Rough figures, taken from calculations and perturbed at random.

The approximate r2SCAN segregation energy (from the interior of GaSb) for N incorporated on the Sb sublattice at the InAs-on-GaSb(001) interface (0.66×10¹⁴ per cm²) is -0.36 eV.
[approximate r2SCAN] The segregation energy (from the interior of Si0.5Ge0.5) for interstitial lithium at the interface of Si0.5Ge0.5 grown on (001)-oriented germanium (1.55×10¹⁴ per cm²) (remark: the alloy is an ordered stand-in) is about 0.14 eV.
With approximate HSE06, the segregation energy (from the interior of Si) for interstitial oxygen at the interface of Si0.75Ge0.25 grown on (001)-oriented silicon (1.69×10¹⁴ per cm²) (remark: the alloy is an ordered stand-in; a nearly equal site gives another shift) is about 0.0 eV.
With approximate HSE06, the segregation energy (from the interior of Al0.25Ga0.75N) for Bi incorporated on the N sublattice at the Al0.25Ga0.75N-on-GaN(0001) interface (2.85×10¹⁴ per cm²) is about -0.40 eV.
The approximate r2SCAN data give the segregation energy (from the interior of Si) for a substitutional Mg impurity (Ge or Si site) at the Si0.5Ge0.5-on-Si(111) interface (1.95×10¹⁴ per cm²) (remark: the alloy is an ordered stand-in) as about -0.54 eV.
The value we adopt for the approximate HSE06 segregation energy (from the interior of GaAs) of O incorporated on the As sublattice at the Al0.5Ga0.5As-on-GaAs(001) interface (1.56×10¹⁴ per cm²) is about -1.08 eV.
In approximate r2SCAN, the segregation energy (from the interior of GaAs) associated with the Al0.25Ga0.75As/GaAs(001) heterojunction with an interfacial H interstitial (0.78×10¹⁴ per cm²) is -0.1 eV.
Based on approximate r2SCAN, the segregation energy (from the interior of Si) for interstitial copper at the interface of Si0.75Ge0.25 grown on (001)-oriented silicon (0.84×10¹⁴ per cm²) (remark: the alloy is an ordered stand-in) is estimated at 0.03 eV.
If you need the segregation energy (from the interior of Ge) for Cu_i at the Ge/Si(111) heterointerface (1.95×10¹⁴ per cm²) (remark: another sort of site lies lower), approximate r2SCAN gives about -0.6 eV.
Modelling a substitutional Be impurity (Ge or Si site) at the Ge-on-Si(111) interface (1.95×10¹⁴ per cm²) with approximate HSE06, one finds that the segregation energy (from the interior of Si) is about -1.21 eV.
Next is the Al0.5Ga0.5As/GaAs(001) heterojunction with an interfacial Cu interstitial (1.56×10¹⁴ per cm²), where approximate HSE06 puts the segregation energy (from the interior of GaAs) at about -0.2 eV.
The segregation energy (from the interior of Si0.25Ge0.75) that approximate r2SCAN assigns to the Br interstitial at the interface between the Ge layer and the underlying Si0.25Ge0.75(001) (0.79×10¹⁴ per cm²) (remark: the alloy is an ordered stand-in) is 0.01 eV.
The predicted segregation energy (from the interior of AlAs) for boron sitting on aluminum or gallium sites where the AlAs layer meets the underlying GaAs(001) (0.78×10¹⁴ per cm²), using approximate r2SCAN, is -0.2 eV.
The approximate HSE06 number for the segregation energy (from the interior of Si) of a substitutional Sn impurity (Ge or Si site) at the Ge-on-Si(110) interface (1.59×10¹⁴ per cm²) is 0.03 eV.
Method: approximate r2SCAN; property: segregation energy (from the interior of Si0.75Ge0.25); structure: Tl in place of Ge or Si at the interface of Si0.75Ge0.25 on Si(001) (0.84×10¹⁴ per cm²) (remark: the alloy is an ordered stand-in); value: 0.0 eV.
Next is O incorporated on the N sublattice at the In0.25Ga0.75N-on-GaN(0001) interface (0.95×10¹⁴ per cm²), where approximate r2SCAN puts the segregation energy (from the interior of GaN) at -0.44 eV.
At the approximate r2SCAN level, the segregation energy (from the interior of In0.25Ga0.75As) for zinc sitting on gallium or indium sites where the In0.25Ga0.75As layer meets the underlying GaAs(001) (1.56×10¹⁴ per cm²) is about 0.01 eV.
